According to ML-DD-r²SCANH with spin-orbit coupling, TiSnB2O6 in R-3 has a predicted VBM–CBM gap of 3.63 eV.